Values estimated by a neural network for known or invented materials

| Compound | Space group | Method | Bulk elastic modulus [GPa] |
|---|---|---|---|
| ZnNi3Zr2 | P6_3/mmc, no. 194 | ML-r²SCAN | 160 |
| Ce6IrPt2Rh2N4 | P-3m1 | ML-r²SCAN | 143 |
| Mo3Ni20P12O3 | P-6m2, no. 187 | ML-r²SCAN | 210 |
| AcLaTe4 | P4/nbm | ML-r²SCAN+rVV10 | 47.7 |
| Sn2Al2Be | I-4, no. 82 | ML-r²SCAN | 62 |
| Hf4Ta3Mo4Os | P4/mmm | ML-r²SCAN | 193 |
| Al7DyHS8 | R-3, no. 148 | ML-r²SCAN+rVV10 | 33.1 |
| Sn3AlBa4 | Pmm2, no. 25 | ML-r²SCAN | 28.1 |